# Output of a DFT surrogate for possibly hypothetical materials (not simulated directly)

[ML-r²SCAN] LiDy2Ga9Ni6 intermetallic (space group #191): rms electron group velocity at EF = 5.14 ×10⁵ m/s
[ML-r2SCAN+rVV10] La5SnZr4 (space group I4/m): rms electron group velocity at EF = 2.83 ×10⁵ m/s